Surrogate-model predictions

ML-predicted r2SCAN+rVV10 predicts that a MgSc2S4(100)/Ba3SiO5(001) stack has an interfacial work of separation of 1.5 J/m2.
ML-predicted r2SCAN+rVV10 gives P21/m Ta2Se3(10-1) on Pm-3n Mo3Ga(110) an interfacial work of separation of 2.1 J/m2.
ML-predicted r2SCAN+rVV10 predicts that a CaSnF6(11-20)/BaZrO3(100) stack has an interfacial work of separation of 0.8 J/m2.
ML-predicted r2SCAN+rVV10 gives a monoclinic Ga2O3(100)/MgMoN2(10-12) stack an interfacial work of separation of 1.2 J/m2.
ML-predicted r2SCAN+rVV10 gives a Rb2PtCl6(111)/Sc2O2S(0001) stack an interfacial work of separation of 0.4 J/m2.
ML-predicted r2SCAN+rVV10 gives Cmcm CaTi2O4(001) on Im-3m Na(111) an interfacial work of separation of 0.6 J/m2.
ML-predicted r2SCAN+rVV10 predicts that a Pd(111)/LiPb(10-11) stack has an interfacial work of separation of 2.6 J/m2.
ML-predicted r2SCAN+rVV10 predicts that a HfB2(10-11)/Ta2C(0001) stack has an interfacial work of separation of 4.8 J/m2.
ML-predicted r2SCAN+rVV10 predicts that a LaMg2(100)/BP(100) stack (remark: this method failed a lab check: work of separation) has an interfacial work of separation of 3.2 J/m2.
ML-predicted r2SCAN+rVV10 gives Zr(0001) on GaN(11−20) (wurtzite structure) (remark: this method failed its lab check) an interfacial work of separation of 3.2 J/m2.
ML-predicted r2SCAN+rVV10 gives a CoAl(100)/ScPt3(111) stack an interfacial work of separation of 4.4 J/m2.
ML-predicted r2SCAN+rVV10 gives a NiSi2(110)/HfTe2(0001) stack an interfacial work of separation of 0.4 J/m2.
ML-predicted r2SCAN+rVV10 gives Fm-3m NdTe(100) on P-4m2 HgCdTe2(001) [zincblende (100)] (remark: this method failed a lab check: work of separation) an interfacial work of separation of 0.9 J/m2.
ML-predicted r2SCAN+rVV10 predicts that a LiPd(10-10)/NbSe2(0001) stack has an interfacial work of separation of 1.8 J/m2.
ML-predicted r2SCAN+rVV10 gives P63/mmc TiSe(10-10) on Cmmm Nb5B6(010) an interfacial work of separation of 2.6 J/m2.
ML-predicted r2SCAN+rVV10 predicts that a TiIr3(111)/AlF3(0001) stack (remark: this method failed a lab check: work of separation) has an interfacial work of separation of 0.8 J/m2.